Estimates for ideal, clean interfaces

crystal & functional & remark & work of separation [J/m²] \\
\hline
orthorhombic ZnAs(010)/cubic LiBr(110) & ML-estimated r2SCAN+rVV10 & - & 0.3 \\
orthorhombic HfTe5(010)/cubic CsPbF3(110) & ML-estimated r2SCAN+rVV10 & this method failed a lab check: work of separation & 0.22 \\
Ag(001)/rock salt-type VN(110) interface & ML-estimated r2SCAN+rVV10 & this method has passed no lab check, and failed one on pairs that react & 1.97 \\
Pnnm CrB4(001) on Fm-3m Na2S(111) & ML-estimated r2SCAN+rVV10 & this method failed a lab check: work of separation & 0.66 \\
CuZn(110)/lithium metasilicate-type Li2SiO3(100) interface & ML-estimated r2SCAN+rVV10 & this method failed a lab check: a work of adhesion's change between two substrates & 0.52 \\
cubic RuSe2(100)/tetragonal BaHCl(101) & ML-estimated r2SCAN+rVV10 & - & 1.04 \\
orthorhombic PdSi(111)/orthorhombic Ti3B4(001) & ML-estimated r2SCAN+rVV10 & - & 3.31 \\
tetragonal NbRu(101)/hexagonal AuSn(10-11) & ML-estimated r2SCAN+rVV10 & - & 3.06 \\
rhombohedral KSmS2(10-14)/monoclinic Ga2O3(100) & ML-estimated r2SCAN+rVV10 & - & 0.52 \\
Fm-3m Fe3Al(100) on P42/mnm ZnSb2O6(100) & ML-estimated r2SCAN+rVV10 & this method failed a lab check: work of separation & 3.25 \\
monoclinic CuAl(11-2)/cubic PbS(100) & ML-estimated r2SCAN+rVV10 & this method failed a lab check: work of separation & 1.11 \\
rhombohedral Bi(0001)/tetragonal Pr2O2Te(101) & ML-estimated r2SCAN+rVV10 & this method failed a lab check: work of separation & 0.43 \\
rhombohedral Ge4As2Te7(0001)/rhombohedral Ca2PI(0001) & ML-estimated r2SCAN+rVV10 & - & 0.16 \\
hexagonal TaB2(0001)/tetragonal Gd2BiO2(001) & ML-estimated r2SCAN+rVV10 & - & 3.06 \\
tetragonal Sn(110)/cubic YIr2(110) & ML-estimated r2SCAN+rVV10 & - & 3.09 \\
Be(0001)/Ti-ended orthorhombic perovskite-type CaTiO3(010) interface & ML-estimated r2SCAN+rVV10 & this method failed a lab check: a work of adhesion's change between two substrates & 1.55 \\
R-3m As(0001) on P63mc CdS(11-20) & ML-estimated r2SCAN+rVV10 & this method failed a lab check: work of separation & 0.35 \\
Al(001) on LaInO3(001) (orthorhombic perovskite structure) & ML-estimated r2SCAN+rVV10 & this method failed a lab check: a work of adhesion's change between two substrates & 2.14 \\
Pm-3m TbHg(111) on P6/mmm SrPd5(11-21) & ML-estimated r2SCAN+rVV10 & - & 3.31 \\
cubic CdTe(100)/TiO2(100) [P42/mnm] & ML-estimated r2SCAN+rVV10 & - & 0.38 \\
cubic Na(110)/tetragonal In(101) & ML-estimated r2SCAN+rVV10 & - & 0.92 \\
cubic LaSe(100)/hexagonal HfB2(10-11) & ML-estimated r2SCAN+rVV10 & - & 1.62 \\
orthorhombic Cu3Sn(001)/cubic TiRu(110) & ML-estimated r2SCAN+rVV10 & - & 3.15 \\
Pm-3m FeNi3(110) on Imma SiB3(010) & ML-estimated r2SCAN+rVV10 & this method failed a lab check: work of separation & 3.85 \\
hexagonal MgB2(0001)/hexagonal Y5Ge3(0001) & ML-estimated r2SCAN+rVV10 & - & 3.74 \\
Pt3Sn(111)/rock salt-type ZrC(001) interface & ML-estimated r2SCAN+rVV10 & this method has passed no lab check, and failed one on pairs that react & 2.59 \\
hexagonal InN(11-20)/tetragonal ZnGeAs2(101) & ML-estimated r2SCAN+rVV10 & - & 1.28 \\
cubic Fe(110)/cubic SrTe(100) & ML-estimated r2SCAN+rVV10 & this method failed a lab check: work of separation & 1.13 \\
cubic YZn(100)/orthorhombic SrHfO3(101) & ML-estimated r2SCAN+rVV10 & this method failed a lab check: work of separation & 1.58 \\
cubic CsPbBr3(100)/tetragonal AlInAs2(001) [zincblende (100)] & ML-estimated r2SCAN+rVV10 & - & 0.71 \\
Pm-3m Ni3Ge(100) on Cmcm SnSe(111) & ML-estimated r2SCAN+rVV10 & this method failed a lab check: work of separation & 2.78 \\
Pm-3m RbAu(110) on Ia-3 La2O3(110) & ML-estimated r2SCAN+rVV10 & - & 0.91 \\